# Machine-learning estimates for known or invented materials

ML-r²SCAN predicts that HfCo5Sb [P4/mmm] has an interband imaginary permittivity ε″ at 0.75 eV of 43.
ML-r²SCAN predicts that Pt5Zn [P-62m] has an interband imaginary permittivity ε″ at 0.75 eV of 81.